# Machine-learning estimates for known or invented materials (not simulated directly)

crystal & space group & theory & strongest infrared line [cm-1] \\
\hline
tetragonal ZnGaYTe$_{4}$ & I-4 & ML-r2SCAN+rVV10 and r2SCAN & 185 \\
monoclinic Be$_{4}$Te$_{3}$Se & Cm & ML-r2SCAN+rVV10 and r2SCAN & 457 \\
trigonal Cs$_{2}$TcF$_{6}$ & P-3m1 & ML-r2SCAN and HSE06 & 549 \\
rhombohedral CsHoS$_{2}$ & R-3m & ML-r2SCAN meta-GGA & 173 \\
triclinic SrTaO$_{3}$F & P-1 & ML-r2SCAN and HSE06 & 543 \\
cubic Mg$_{4}$B$_{6}$O$_{12}$S & I-43m & ML-r2SCAN meta-GGA & 911 \\
rhombohedral Y$_{2}$Te$_{2}$S & R3m & ML-r2SCAN+rVV10 and r2SCAN & 228 \\
MgB2Te4 & Cccm & ML-r2SCAN meta-GGA & 478 \\
Bi(SO3)Cl & P212121 & ML-r2SCAN meta-GGA & 982 \\
monoclinic Cs$_{2}$ZnSnSe$_{4}$ & P2/c & ML-r2SCAN meta-GGA & 211 \\
rhombohedral ZrH$_{2}$S & R3m & ML-r2SCAN meta-GGA & 997 \\
triclinic Al$_{3}$Ga$_{3}$B$_{6}$Sb$_{8}$As$_{4}$ & P-1 & ML-r2SCAN+rVV10 and r2SCAN & 640 \\
rhombohedral K$_{4}$CaI$_{6}$ & R-3c & ML-r2SCAN+rVV10 and r2SCAN & 156 \\
orthorhombic Ca(BF$_{4}$)$_{2}$ & P2$_{1}$2$_{1}$2 & ML-r2SCAN meta-GGA & 1035 \\
monoclinic Sr$_{3}$N$_{2}$ & C2 & ML-r2SCAN meta-GGA & 270 \\
monoclinic CdNbF$_{7}$ & P2$_{1}$/m & ML-r2SCAN meta-GGA & 559 \\
CsLiSO4 & P21/c & ML-r2SCAN meta-GGA & 1151 \\
MgZn7O8 & P3m1 & ML-r2SCAN meta-GGA & 392 \\
Li5VO5 & Cmcm & ML-r2SCAN meta-GGA & 700 \\
rhombohedral Ba$_{7}$Hf$_{2}$Nb$_{4}$O$_{21}$ & R-3m & ML-r2SCAN meta-GGA & 225 \\
tetragonal AsIn$_{2}$Se$_{4}$ & P4/nnc & ML-r2SCAN+rVV10 and r2SCAN & 127 \\
monoclinic Zn$_{6}$Se$_{5}$S & C2/m & ML-r2SCAN meta-GGA & 134 \\
K2Na14Zr3O14 & Immm & ML-r2SCAN meta-GGA & 464 \\
tetragonal Sr$_{5}$OSe$_{4}$ & I4 & ML-r2SCAN+rVV10 and r2SCAN & 212 \\